Estimates, from a fitted model

Columns: ML-estimated index of refraction; ML-estimated thermal conductivity [W/(m K)]; ML-estimated volume per atom [Å³]; ML-estimated bandgap [electronvolts]
Tb0.61Ca0.39MnO3 (terbium calcium manganese oxide) | 2.41, 2.4, 11.10, 1.35
Rb2CuBr4(H2O)2 | 1.71, 0.9, 20.3, 2.60
PbZr3O7 (lead zirconium oxide) | 2.25, 2.1, 13.36, 3.88
CaPr2CuO5 (calcium praseodymium copper oxide) (No. 127) | 2.17, 2.4, 13.58, 2.03
LiV2FeH2O6 | 2.14, 2.4, 9.83, 1.34
Mg3NiTeO7 | 1.84, 5.5, 10.25, 3.73
KCdHCO4 | 1.65, 1.4, 12.53, 4.87
Na1.2V0.1Ta0.9Cl6 | 1.75, 0.74, 26.6, 2.57
Rb2Be2Se3O12 | 1.58, 1.8, 15.27, 5.10
K2NiS2O12H8 | 1.51, 1.4, 10.86, 4.93
Tm2NCl3 | 1.96, 2.6, 22.1, 3.48
Sm2S2O | 2.49, 2.2, 20.4, 2.86
Ba4Al0.3Ga0.7B10H7O24 | 1.65, 1.8, 10.60, 5.85
LuSmO3 (lutetium samarium oxide) | 2.06, 2.3, 13.96, 5.45
CaNa2Se2O8 | 1.60, 1.6, 13.80, 4.80
Cd0.52Mg0.48CO3 | 1.73, 4.2, 10.35, 5.57
LiNi0.192Co0.008Al0.3Ba0.5O2 | 1.96, 2.1, 11.64, 1.89
Mg7Ti3O12F2 | 1.92, 4.1, 10.41, 4.00
K2Cr2Ni3S3O16 | 1.74, 3.1, 12.32, 3.05
NdTmO3 (neodymium thulium oxide) | 2.07, 2.2, 14.35, 5.41
Ca4Mn3B3CS15 | 2.30, 1.6, 19.91, 2.54
Na2Ni(CO3)2 | 1.64, 2.6, 10.64, 4.06
NdAgS2 (neodymium silver sulfide) | 2.76, 1.0, 22.3, 2.15
Y3B5O12 | 1.79, 11, 9.86, 6.91